ML estimates for materials that may not exist (not calculations)

According to ML-r²SCAN+U, AlMoO3 in #148 has a F_vib(600 K) of -6 meV/atom.
At the ML-r²SCAN level, cobalt(III) phosphate in #82 shows a F_vib(600 K) of -19 meV/atom.
According to ML-r²SCAN, SrRuAs in Pnma has a F_vib(600 K) of -179 meV/atom.
At the ML-r²SCAN level, Ca7Mn(YO3)6 in R-3 shows a F_vib(600 K) of -57 meV/atom.
According to ML-r²SCAN+U, ErIrN4 in I41/a has a F_vib(600 K) of -36 meV/atom.
According to ML-r²SCAN+rVV10, Ag2In2TeS3 in C2 has a F_vib(600 K) of -200 meV/atom.
At the ML-r²SCAN level, BaPO2F in C2 shows a F_vib(600 K) of -89 meV/atom.
At the ML-r²SCAN level, HgZnPF in #129 shows a F_vib(600 K) of -179 meV/atom.
According to ML-r²SCAN, NbSn in #194 has a F_vib(600 K) of -172 meV/atom.
At the ML-r²SCAN level, LiPb8I2F17 in Cmcm shows a F_vib(600 K) of -173 meV/atom.
According to ML-r²SCAN+U, K2PbNi(SbO2)6 in #202 has a F_vib(600 K) of -103 meV/atom.
At the ML-r²SCAN+rVV10 level, ScBiTe3 in #160 shows a F_vib(600 K) of -231 meV/atom.
At the ML-r²SCAN level, Na4Y2Ag2AuF15 in #31 shows a F_vib(600 K) of -123 meV/atom.
At the ML-r²SCAN level, MgAl2SnO6 in #33 shows a F_vib(600 K) of -5 meV/atom.
According to ML-r²SCAN+rVV10, CsKCd2Sb2 in #4 has a F_vib(600 K) of -263 meV/atom.
At the ML-r²SCAN level, Ni2HgSe4 in #12 shows a F_vib(600 K) of -191 meV/atom.
According to ML-r²SCAN, Rb4Na4Be6Si3O16 in #2 has a F_vib(600 K) of -26 meV/atom.
According to ML-r²SCAN, RhCS in #198 has a F_vib(600 K) of -36 meV/atom.
At the ML-r²SCAN level, MgAu2Cl8 in #97 shows a F_vib(600 K) of -167 meV/atom.
According to ML-r²SCAN+U, CaIn2SiO6 in #146 has a F_vib(600 K) of -31 meV/atom.
According to ML-r²SCAN+rVV10, terbium(III) telluride in #70 has a F_vib(600 K) of -235 meV/atom.
According to ML-r²SCAN, Ba4Bi6O13 in R3m has a F_vib(600 K) of -139 meV/atom.
At the ML-r²SCAN level, BrTa2 in Fd-3m shows a F_vib(600 K) of -182 meV/atom.
According to ML-r²SCAN+rVV10, Ba4Te3Se in Pmmm has a F_vib(600 K) of -259 meV/atom.